Estimates for ideal, clean interfaces

Q: What does estimated r²SCAN+rVV10 give for CsCl-type HoHg (111) deposited on tetragonal PdHg (110)?
A: The work of separation is 2.45 J/m^2.

Task: estimate the estimated r²SCAN+rVV10 result for tetragonal CdSnAs2 (100) deposited on tetragonal AgGaSe2 (101).
Answer: work of separation 0.68 J/m^2

Q: What does estimated r²SCAN+rVV10 give for Pbcn V2C(010) on Cmcm SrSn(010)?
A: The work of separation is 2 J/m^2.

Q: What does estimated r²SCAN+rVV10 give for anti-ThCr2Si2-type La2BiO2 (103) deposited on hexagonal SrP (10-10) (remark: this method failed a lab check: work of separation)?
A: The work of separation is 1.06 J/m^2.

Task: estimate the estimated r²SCAN+rVV10 result for C15 LuIr2 (110) deposited on orthorhombic BaZnF4 (010) (remark: this method failed a lab check: work of separation).
Answer: work of separation 1.15 J/m^2

Task: estimate the estimated r²SCAN+rVV10 result for monoclinic Ta2O5 (100) deposited on monoclinic Pb2O3 (10-2).
Answer: work of separation 0.85 J/m^2

Task: estimate the estimated r²SCAN+rVV10 result for cubic SrCl2 (111) deposited on rhombohedral Th3N4 (0001).
Answer: work of separation 0.45 J/m^2

Task: estimate the estimated r²SCAN+rVV10 result for Na (110)/TiSi (110) (FeB structure) (remark: this method has passed no lab check, and failed one on pairs that react).
Answer: work of separation 1.04 J/m^2

Q: What does estimated r²SCAN+rVV10 give for α-W (110) deposited on α-Al (110)?
A: The work of separation is 4.17 J/m^2.

Task: estimate the estimated r²SCAN+rVV10 result for cubic ScPd3 (110) deposited on tetragonal InGaP2 (112) [zincblende (110)] (remark: this method failed a lab check: work of separation).
Answer: work of separation 2.42 J/m^2

Q: What does estimated r²SCAN+rVV10 give for Ce (111)/TiSi (210) (FeB structure) (remark: this method has passed no lab check, and failed one on pairs that react)?
A: The work of separation is 2.54 J/m^2.

Q: What does estimated r²SCAN+rVV10 give for P63/mmc RhTe(10-10) on P42/mnm RuIn3(101) (remark: this method failed a lab check: work of separation)?
A: The work of separation is 1.92 J/m^2.

Task: estimate the estimated r²SCAN+rVV10 result for cubic ScPd3 (111) deposited on cubic MgAg (111).
Answer: work of separation 2.54 J/m^2

Q: What does estimated r²SCAN+rVV10 give for Fm-3m YPo(100) on Pnma BaH2(011) (remark: this method failed a lab check: work of separation)?
A: The work of separation is 0.8 J/m^2.

Task: estimate the estimated r²SCAN+rVV10 result for orthorhombic NbB (111) deposited on tetragonal TiAl3 (001).
Answer: work of separation 4.22 J/m^2

Q: What does estimated r²SCAN+rVV10 give for cubic ZrRh3 (111) deposited on rhombohedral SnSb2Te4 (0001) (remark: this method failed a lab check: work of separation)?
A: The work of separation is 2.21 J/m^2.

Q: What does estimated r²SCAN+rVV10 give for monoclinic NbSb2 (10-1) deposited on tetragonal BaHI (001) (remark: this method failed a lab check: work of separation)?
A: The work of separation is 0.29 J/m^2.

Task: estimate the estimated r²SCAN+rVV10 result for Pnnm Zr2Se(010) on P63mc ZnS(10-10) (remark: this method failed a lab check: work of separation).
Answer: work of separation 1.78 J/m^2

Task: estimate the estimated r²SCAN+rVV10 result for Fm-3m ZrN(100) on Fd-3m LaPt2(111).
Answer: work of separation 1.99 J/m^2

Q: What does estimated r²SCAN+rVV10 give for hexagonal AlB2 (10-11) deposited on monoclinic VS4 (11-1) (remark: this method failed a lab check: work of separation)?
A: The work of separation is 1.76 J/m^2.

Q: What does estimated r²SCAN+rVV10 give for I4/mmm In(001) on Fd-3m LiGa(110)?
A: The work of separation is 1.17 J/m^2.

Task: estimate the estimated r²SCAN+rVV10 result for cubic SrF2 (110) deposited on cubic antiperovskite Ca3PN (110).
Answer: work of separation 0.72 J/m^2

Task: estimate the estimated r²SCAN+rVV10 result for cubic LuRh2 (111) deposited on WC-type ZrTe (10-10).
Answer: work of separation 1.79 J/m^2

Q: What does estimated r²SCAN+rVV10 give for bcc Na (110) deposited on NaCl-type NaH (100) (remark: this method failed a lab check: work of separation)?
A: The work of separation is 0.24 J/m^2.